Rough figures, taken from calculations and perturbed at random

Task: estimate the approximate HSE06 result for Ag on Zn's site next to interstitial Li in wurtzite ZnO.
Answer: binding energy evaluated at the valence band's top 0.4 eV